Estimated by a model fitted to DFT

Crystal & Method & Remark & Result \\
\hline
Nb$_4$N$_5$(001)/NbAs(001) & ML-predicted r2SCAN+rVV10 & - & work of separation (WoS) 3.9 J/m² \\
Ce(111) on MoSi2(101) (molybdenum disilicide structure) & ML-predicted r2SCAN+rVV10 & this method has passed no lab check, and failed one on pairs that react & interfacial cleavage energy 3.3 J/m² \\
CuAl$_2$(101)/Ho$_2$O$_2$Se(01$\bar{1}$1) & ML-predicted r2SCAN+rVV10 & this method failed a lab check: work of separation & work of separation (WoS) 1.2 J/m² \\
Mo$_2$C(101) covered by La(111) & ML-predicted r2SCAN+rVV10 & this method has passed no lab check, and failed one on pairs that react & interfacial cleavage energy 3.2 J/m² \\
Al3Sc(111) on HfSi2(101) (C49 structure) & ML-predicted r2SCAN+rVV10 & this method has passed no lab check, and failed one on pairs that react & interfacial cleavage energy 2.3 J/m² \\
AuZn(111)/Hf$_5$Ge$_3$(0001) & ML-predicted r2SCAN+rVV10 & - & work of separation (WoS) 3.6 J/m² \\
TaC(100)/SrPd$_5$(10$\bar{1}$0) & ML-predicted r2SCAN+rVV10 & - & work of separation (WoS) 2.6 J/m² \\
ScNi$_2$(100)/RuB$_2$(001) & ML-predicted r2SCAN+rVV10 & - & work of separation (WoS) 4.7 J/m² \\